Surrogate-model predictions

ML-estimated r²SCAN+rVV10 predicts that an orthorhombic MoP2(010)/cubic NaF(100) junction (remark: this method failed a lab check: work of separation) has an interfacial work of separation of 0.24 J/m2.
ML-estimated r²SCAN+rVV10 gives an orthorhombic BaPd(010)/cubic CoSi2(110) junction an interfacial work of separation of 1.57 J/m2.
ML-estimated r²SCAN+rVV10 predicts that a pyrite-type PdSb2(100)/tetragonal BaNb4O6(001) junction has an interfacial work of separation of 0.81 J/m2.
ML-estimated r²SCAN+rVV10 predicts that a body-centered tetragonal In(001)/rhombohedral SrNiF6(11-20) junction (remark: this method failed a lab check: work of separation) has an interfacial work of separation of 2.54 J/m2.
ML-estimated r²SCAN+rVV10 predicts that an orthorhombic NiSi(001)/wurtz-stannite AgCd2GaS4(110) junction (remark: this method failed a lab check: work of separation) has an interfacial work of separation of 1.16 J/m2.
ML-estimated r²SCAN+rVV10 gives a TiO2(112) [I41/amd]/cubic LiBr(100) junction an interfacial work of separation of 0.68 J/m2.
ML-estimated r²SCAN+rVV10 predicts that TaSi2(0001) with a Sr(111) overlayer (remark: this method has passed no lab check, and failed one on pairs that react) has an interfacial work of separation of 1.93 J/m2.
ML-estimated r²SCAN+rVV10 predicts that CeO2(111) with a Cu3Au(111) overlayer (remark: this method failed a lab check: a work of adhesion's change between two substrates) has an interfacial work of separation of 1.05 J/m2.